crystal	theory	remark	estimated Tauc-plot optical bandgap [eV]
Hf₃₀.₂Ba₁₀.₁O₃₈.₂N₂₁.₅ glass	ML-r²SCAN with HSE06's shift	a learned potential made the glass; this method failed a lab check	3.4
phosphorus-tellurium-sulfur glass (17 at.% P, 27 at.% Te and 56 at.% S)	ML-r²SCAN with HSE06's shift	a learned potential made the glass; this method failed a lab check	1.2
(Si₀.₇₂Sn₀.₂₈)O₂ glass	ML-r²SCAN with HSE06's shift	a learned potential made the glass; this method failed a lab check	4.4
amorphous Si19Ge15Te43Se23	ML-r²SCAN with HSE06's shift	a learned potential made the glass; this method failed a lab check	1.0